ML estimates (not simulated directly).

When LaAl0.25Y0.75O3/KTaO3 on LSAT(001) is calculated with an ML model of a dielectric-dependent hybrid+SOC (remark: this method failed a lab check), the hole barrier from the first layer into the second is 0.31 eV.

When the junction between SrHfO3 and LaAl0.25Sc0.75O3, coherently strained to (001)-oriented Ba0.5Pb0.5SnO3 is calculated with an ML model of a dielectric-dependent hybrid+SOC (remark: this method failed a lab check), the hole barrier from the first layer into the second is -0.55 eV.